Machine-learning estimates, not calculations

ML-estimated r²SCAN+rVV10 predicts that the cubic Pd16S7(110)/hexagonal Li3As(0001) interface (remark: this method failed a lab check: work of separation) has a work of separation W_sep of 1.8 J/m2.
ML-estimated r²SCAN+rVV10 gives the hexagonal Zr5Si3(10-10)/tetragonal Sr2ZnN2(001) interface (remark: this method failed a lab check: work of separation) a work of separation W_sep of 2.4 J/m2.
ML-estimated r²SCAN+rVV10 gives P6/mmm ZrB2(10-11) on P42/mnm RuO2(100) a work of separation W_sep of 4.3 J/m2.
ML-estimated r²SCAN+rVV10 gives the α-W(100)/trigonal TiTe2(0001) interface a work of separation W_sep of 2.2 J/m2.
ML-estimated r²SCAN+rVV10 gives the MAX-phase Ti2GaN(0001)/hexagonal BeO(0001)A interface (remark: this method failed a lab check: work of separation) a work of separation W_sep of 3.3 J/m2.
ML-estimated r²SCAN+rVV10 gives the hexagonal Ti(10-10)/D022 NbGa3(101) interface a work of separation W_sep of 4.3 J/m2.
ML-estimated r²SCAN+rVV10 gives the hexagonal AuSn(0001)/orthorhombic Fe3C(010) interface a work of separation W_sep of 3.2 J/m2.
ML-estimated r²SCAN+rVV10 gives the cubic Xe(110)/orthorhombic PdSe2(001) interface a work of separation W_sep of 0.2 J/m2.
ML-estimated r²SCAN+rVV10 predicts that P63/mmc Mg(0001) on Fm-3m BaSe(100) (remark: this method failed a lab check: work of separation) has a work of separation W_sep of 0.4 J/m2.
ML-estimated r²SCAN+rVV10 predicts that the tetragonal CrO2(101)/trigonal SrGeTeO6(11-20) interface (remark: this method failed a lab check: work of separation) has a work of separation W_sep of 2.1 J/m2.
ML-estimated r²SCAN+rVV10 gives P63/mmc TaS2(0001) on Cmcm YGe3(010) a work of separation W_sep of 2.7 J/m2.
ML-estimated r²SCAN+rVV10 predicts that the body-centered tetragonal In(001)/D03 Fe3Al(110) interface has a work of separation W_sep of 2.2 J/m2.
ML-estimated r²SCAN+rVV10 gives the orthorhombic MgTe2O5(010)/rhombohedral RbErS2(0001) interface a work of separation W_sep of 0.4 J/m2.
ML-estimated r²SCAN+rVV10 gives the C15 LuIr2(110)/cubic CoSi(100) interface a work of separation W_sep of 4.4 J/m2.
ML-estimated r²SCAN+rVV10 gives the cubic Laves phase HfMo2(111)/CsCl-type YbIn(111) interface a work of separation W_sep of 4 J/m2.
ML-estimated r²SCAN+rVV10 predicts that the fcc Cu(110)/cubic Laves phase YNi2(111) interface has a work of separation W_sep of 3.3 J/m2.